crystal	space group	case	functional	remark	result
tetragonal ordered Mg₀.₅Cd₀.₂₅Zn₀.₂₅Se	No. 121	thulium replacing magnesium	ML-r²SCAN+rVV10 with HSE06 band edges	further charges may be stable; 4f levels left out	charge-state transition level (+/0) referenced to the VBM 2.7 eV
monoclinic Cl4 Fe1 K1 Tl1	No. 11	-	ML-r²SCAN+U+rVV10	-	estimated bandgap 3.2 eV
TiAl₃(001) [I4/mmm]/ZnS(110) [F-43m]	-	-	ML-r²SCAN+rVV10	this method failed a lab check	work of interfacial separation 1.6 J m-2
tetragonal Rb1 Se2 Ti1(001) slab	No. 141	-	ML-DFT-r2SCAN	-	surface energy 0.2 J m-2
orthorhombic Co1 Ga1 Pr1	No. 62	-	ML-DFT-r2SCAN	-	E_f -0.3 eV per atom
monoclinic Bi2 Ce1 K3 S6	No. 11	-	ML-DD-RSH-CAM with spin-orbit coupling	-	estimated bandgap 2.9 eV
cubic Ca3 Hf5 N9 Na1	No. 216	-	ML-DFT-r2SCAN	-	estimated bandgap 1.1 eV
AlSb/Cd0.0625Mg0.9375S0.6875Se0.3125 on GaSb(110)	-	-	ML-HSE06 with spin–orbit coupling	this method failed a lab check	valence band offset of AlSb with respect to Cd₀.₀₆₂₅Mg₀.₉₃₇₅S₀.₆₈₇₅Se₀.₃₁₂₅ 2.2 eV